Machine-learning estimates, not calculations

| compound | space group | system | theory | remark | result |
|---|---|---|---|---|---|
| ZnTe | F-43m | Sb occupying one Zn site with interstitial Be as its nearest neighbour | estimated HSE06 | shallow levels aren't counted | position of the +3/+2 level above the VBM 0.36 eV |
| 4H-SiC | - | Se on the Si site paired with a Ni interstitial | surrogate HSE06 | shallow levels aren't counted | 0/-1 charge-state transition energy above the VBM 2.87 eV |
| monoclinic HfO2 | - | Ni_i-O_i complex | ML-estimated HSE06 | shallow levels aren't counted | -1/-2 level, VBM-referenced 3.76 eV |
| beta-Ga2O3 | C2/m | nearest-neighbour pair of the O_i defect and the Be_Ga substitutional defect | ML-predicted HSE06 | shallow levels aren't counted | ε(+1/0) referenced to the valence band edge 1.02 eV |
| α-Al2O3 | - | Be occupying one Al site immediately neighbouring the Cl_O substitutional defect | ML-estimated HSE06 | shallow levels aren't counted | transition level for +3/+2 relative to the VBM 0.04 eV |
| HfZrO4 | Pc | Mg_Hf-Co_i pair, an ordered alloy | surrogate HSE06 | shallow levels aren't counted | -2/-3 charge-state transition energy above the VBM 5.28 eV |
| wurtzite GaN | P63mc | 1NN complex of one N atom in an interstitial position with Ga at an interstitial site | ML-HSE06 | shallow levels aren't counted | E(+3/+2) − E_VBM 0.34 eV |
| wurtzite AlN | - | complex of silicon in place of one aluminum atom and a tantalum atom occupying an aluminum site | ML-estimated HSE06 | shallow levels aren't counted | thermodynamic +3/+2 level above the valence band 2.96 eV |
| diamond-cubic Ge | - | interstitial vanadium next to a C substitutional | estimated HSE06 | shallow levels aren't counted | double donor level (1+/2+) above Ev 0.16 eV |
| baddeleyite (ZrO2) | - | Be on Zr's site next to Sn on Zr's site | surrogate HSE06 | shallow levels aren't counted | +1/0 level relative to the VBM 0.78 eV |
| C | Fd-3m | Zn_C-Ni_i pair | ML-predicted HSE06 | shallow levels aren't counted | transition level for -1/-2 relative to the VBM 4.76 eV |
| diamond cubic Si | Fd-3m | nearest-neighbor pair of interstitial Cu and Bi replacing a Si atom | ML-HSE06 | shallow levels aren't counted | +1/0 level relative to the VBM 0.81 eV |